Approximate values from a learned model for possibly hypothetical materials (not calculations)

According to ML-r²SCAN, Ag$_{4}$SeO$_{5}$ (space group C2/c, #15) has a universal anisotropy index of 3.

At the ML-r2SCAN+U+rVV10 level, FePb2F6 (space group P-1) shows a universal anisotropy index of 1.0.

According to ML-r2SCAN+rVV10, Ba$_{6}$Hf$_{3}$O$_{10}$(O$_{2}$)$_{2}$ (space group C2/m, #12) has a universal anisotropy index of 0.4.

According to ML-r²SCAN, NbNiGa$_{5}$ (space group Pbcn, #60) has a universal anisotropy index of 0.18.

At the ML-r²SCAN level, Ga$_{6}$Al$_{9}$SnGe$_{2}$As$_{14}$ (space group Fmm2, #42) shows a universal anisotropy index of 0.4.

According to ML-r2SCAN+rVV10, InTlBr$_{4}$ (space group Pnna, #52) has a universal anisotropy index of 0.8.

At the ML-r²SCAN level, CuAu$_{2}$In$_{4}$ (space group C2/m, #12) shows a universal anisotropy index of 1.4.

At the ML-r²SCAN level, Mg3Pd2Zn7 (space group R-3m) shows a universal anisotropy index of 0.20.

According to ML-r²SCAN, K$_{2}$CrF$_{8}$ (space group C2/m, #12) has a universal anisotropy index of 4.

At the ML-r²SCAN level, Ge₃La₂Ru₃Tb (space group P4/mmm, No. 123) shows a universal anisotropy index of 0.9.

At the ML-r²SCAN level, BaVS$_{3}$ (space group Cc, #9) shows a universal anisotropy index of 1.2.

According to ML-r²SCAN, ReSiBi (space group Pnma, #62) has a universal anisotropy index of 1.8.

According to ML-r²SCAN, TaCu$_{2}$Zn (space group I4/mmm, #139) has a universal anisotropy index of 4.

At the ML-r2SCAN+rVV10 level, Li$_{6}$H$_{9}$AsO$_{6}$ (space group R3c, #161) shows a universal anisotropy index of 0.6.

According to ML-r2SCAN+rVV10, La$_{3}$Sb$_{3}$As (space group P4/mmm, #123) has a universal anisotropy index of 1.2.

At the ML-r²SCAN level, Na$_{2}$TlTaO$_{4}$ (space group R3m, #160) shows a universal anisotropy index of 1.5.